Cu(001)/Zr-ended SrZrO3(101)
functional: ML-r²SCAN+rVV10
remark: this method failed a lab check
ideal work of separation: 1.32 J m⁻²

Sc3Si5 on c-BN(110)
functional: ML-r²SCAN
interface energy: 2.81 J m⁻²

hexagonal Cu2Co2Zr2Sr4N3 (P-6m2, #187), neutral vacant nitrogen site (Va_N), N-rich
functional: ML-r²SCAN
defect formation energy: 3.79 eV

tetragonal Hf7Ca3C5O3N2 (P4/mmm, #123)
functional: ML-r²SCAN
shear elastic modulus: 155 GPa

junction between Cd0.25Mg0.75S and GaAs (substrate: Ge(110))
functional: ML-HSE06 + SOC
remark: this method failed a lab check
conduction band offset ΔEc (positive if lower in Cd0.25Mg0.75S): -0.17 eV

Sb43Te25Ga32 glass
functional: ML-r²SCAN+D3
remark: a learned potential made the glass
predicted electronic gap not counting tail states: 1.13 eV

largely disordered LaW gate electrode on a-Al2O3, interfacial oxygen 7 nm⁻²
functional: ML-r²SCAN
remark: a learned potential made the glass
unrelaxed work of adhesion: 2.69 J m⁻²

NiZn/InAs(110) contact
functional: ML-r²SCAN with HSE06 band edges
remark: this method failed a lab check
n-type Schottky barrier: -0.47 eV

CuInHfS3 (P21/m), (11-1) surface, from the bulk band edges
functional: ML-HSE
valence band maximum below the vacuum level: 5.21 eV

orthorhombic CoLaCa (Cmcm, #63)
functional: ML-r²SCAN
remark: without LO-TO splitting
maximum zone-center phonon frequency (no LO-TO splitting): 205 1/cm

cubic Zn2FeNi (100) surface (Fm-3m, #225)
functional: ML-r²SCAN
DFT-r2SCAN adsorption energy of atomic fluorine: -1.34 eV

monoclinic MoTe2(001) with a tetragonal TiAl3(101) overlayer
functional: ML-r²SCAN+rVV10
remark: this method failed a lab check
ideal work of separation: 1.19 J m⁻²

cubic TiN(100)/cubic CdS(100) Schottky contact
functional: ML-r²SCAN+rVV10 with HSE06 band edges
remark: this method failed a lab check
n-type Schottky barrier: -0.19 eV

triclinic AuNb2NaS6O6 (P1, #1)
functional: ML-r²SCAN
remark: without LO-TO splitting
maximum zone-center phonon frequency (no LO-TO splitting): 942 1/cm

monoclinic SrNb2O6(101) with an orthorhombic Sr3Sn2O7(100) overlayer
functional: ML-r²SCAN+rVV10
remark: this method failed a lab check
ideal work of separation: 1.36 J m⁻²

VIr on Cd2SeTe(001)
functional: ML-r²SCAN with HSE06 band edges
remark: this method failed a lab check
n-type Schottky barrier: 0.15 eV

orthorhombic Hg2MgS3 (Imm2, #44), lanthanum on the mercury site (La_Hg), Δμ at the growth limit of lowest defect ΔHf
functional: ML-r²SCAN+rVV10 with HSE06 band edges
remark: further charges may be stable
formation energy (EF = Eg/2): 0.86 eV

monoclinic CaPt2B2 (P2/m, #10)
functional: ML-r²SCAN
shear elastic modulus: 53 GPa

90SiO2–10TeO2 glass (mol%)
functional: ML-r²SCAN+rVV10
remark: a learned potential made the glass
mass density: 2.58 g/cm³

Sc7TaB24O48 (Pnnm)
functional: ML-r²SCAN
high-frequency relative permittivity: 2.98

rhombohedral Mg17Ag2 (10-11) surface (R-3m, #166)
functional: ML-r²SCAN
E_vac − EF: 3.78 eV

tetragonal MoIn2O6 (P42/mnm, #136)
functional: ML-r²SCAN
remark: without LO-TO splitting
maximum zone-center phonon frequency (no LO-TO splitting): 815 1/cm

monoclinic CsC3N3Se3 (C2/c, #15)
functional: ML-r²SCAN
ion-clamped dielectric constant (r²SCAN): 3.78

triclinic AgOF (011) surface (P-1, #2)
functional: ML-r²SCAN
valence band maximum below the vacuum level: 5.65 eV